{"formula": "crystalline CrLu/amorphous ZrO₂, interfacial oxygen 7 nm⁻²", "xc": "ML-r2SCAN meta-GGA", "remark": "a learned potential made the glass", "ideal work of separation with unrelaxed surfaces [J/m2]": 4.1}
{"formula": "largely disordered Au₃Cr/amorphous Al₂O₃", "xc": "ML-r2SCAN meta-GGA", "remark": "a learned potential made the glass", "ideal work of separation with unrelaxed surfaces [J/m2]": 1.1}
{"formula": "Co₃Ru/amorphous ZrO₂, interfacial oxygen 7 nm⁻²", "xc": "ML-r2SCAN meta-GGA", "remark": "a learned potential made the glass", "ideal work of separation with unrelaxed surfaces [J/m2]": 2.4}
{"formula": "Ta₃Sb/amorphous Al₂O₃, interfacial oxygen 2 nm⁻²", "xc": "ML-r2SCAN meta-GGA", "remark": "a learned potential made the glass", "ideal work of separation with unrelaxed surfaces [J/m2]": 1.6}
{"formula": "Mg₃Ti/amorphous SiO₂", "xc": "ML-r2SCAN meta-GGA", "remark": "a learned potential made the glass", "ideal work of separation with unrelaxed surfaces [J/m2]": 1.2}
{"formula": "crystalline Hf₃AlC₄/amorphous SiO₂", "xc": "ML-r2SCAN meta-GGA", "remark": "a learned potential made the glass", "ideal work of separation with unrelaxed surfaces [J/m2]": 2.3}
{"formula": "crystalline Nb₃Al/amorphous ZrO₂, interfacial oxygen 7 nm⁻²", "xc": "ML-r2SCAN meta-GGA", "remark": "a learned potential made the glass", "ideal work of separation with unrelaxed surfaces [J/m2]": 2.7}
{"formula": "crystalline Mo₃AlN₄/amorphous HfO₂", "xc": "ML-r2SCAN meta-GGA", "remark": "a learned potential made the glass", "ideal work of separation with unrelaxed surfaces [J/m2]": 2.4}
{"formula": "In/amorphous Al₂O₃", "xc": "ML-r2SCAN meta-GGA", "remark": "a learned potential made the glass", "ideal work of separation with unrelaxed surfaces [J/m2]": 0.4}
{"formula": "In₃Mn/amorphous Al₂O₃", "xc": "ML-r2SCAN meta-GGA", "remark": "a learned potential made the glass", "ideal work of separation with unrelaxed surfaces [J/m2]": 0.4}
{"formula": "crystalline PtZrN₂/amorphous HfSiO₄", "xc": "ML-r2SCAN meta-GGA", "remark": "a learned potential made the glass", "ideal work of separation with unrelaxed surfaces [J/m2]": 1.3}
{"formula": "Ir₃Sb/amorphous Al₂O₃", "xc": "ML-r2SCAN meta-GGA", "remark": "a learned potential made the glass", "ideal work of separation with unrelaxed surfaces [J/m2]": 0.4}
{"formula": "ReY/amorphous HfO₂, interfacial oxygen 7 nm⁻²", "xc": "ML-r2SCAN meta-GGA", "remark": "a learned potential made the glass", "ideal work of separation with unrelaxed surfaces [J/m2]": 3.4}
{"formula": "Sn3Re on amorphous Al2O3", "xc": "ML-r2SCAN meta-GGA", "remark": "a learned potential made the glass", "ideal work of separation with unrelaxed surfaces [J/m2]": 0.4}
{"formula": "largely disordered NiZr on amorphous ZrO2 with 4.5 O/nm² between them", "xc": "ML-r2SCAN meta-GGA", "remark": "a learned potential made the glass", "ideal work of separation with unrelaxed surfaces [J/m2]": 4.1}
{"formula": "Mo₃Si/amorphous Al₂O₃", "xc": "ML-r2SCAN meta-GGA", "remark": "a learned potential made the glass", "ideal work of separation with unrelaxed surfaces [J/m2]": 1.6}
{"formula": "largely disordered NiTl/amorphous HfO₂, interfacial oxygen 7 nm⁻²", "xc": "ML-r2SCAN meta-GGA", "remark": "a learned potential made the glass", "ideal work of separation with unrelaxed surfaces [J/m2]": 2.0}
{"formula": "CdTc/amorphous HfO₂, interfacial oxygen 4.5 nm⁻²", "xc": "ML-r2SCAN meta-GGA", "remark": "a learned potential made the glass", "ideal work of separation with unrelaxed surfaces [J/m2]": 2.4}
{"formula": "crystalline PtTa/amorphous ZrO₂, interfacial oxygen 2 nm⁻²", "xc": "ML-r2SCAN meta-GGA", "remark": "a learned potential made the glass", "ideal work of separation with unrelaxed surfaces [J/m2]": 3.9}
{"formula": "VPt/amorphous ZrO₂", "xc": "ML-r2SCAN meta-GGA", "remark": "a learned potential made the glass", "ideal work of separation with unrelaxed surfaces [J/m2]": 3.1}
{"formula": "crystalline Y₃Nb/amorphous ZrO₂, interfacial oxygen 7 nm⁻²", "xc": "ML-r2SCAN meta-GGA", "remark": "a learned potential made the glass", "ideal work of separation with unrelaxed surfaces [J/m2]": 4.0}
{"formula": "crystalline NbIrC₂/amorphous HfSiO₄", "xc": "ML-r2SCAN meta-GGA", "remark": "a learned potential made the glass", "ideal work of separation with unrelaxed surfaces [J/m2]": 1.0}
{"formula": "RuW/amorphous HfO₂", "xc": "ML-r2SCAN meta-GGA", "remark": "a learned potential made the glass", "ideal work of separation with unrelaxed surfaces [J/m2]": 2.5}
{"formula": "Au3Si on amorphous ZrO2 with 2 O/nm² between them", "xc": "ML-r2SCAN meta-GGA", "remark": "a learned potential made the glass", "ideal work of separation with unrelaxed surfaces [J/m2]": 2.4}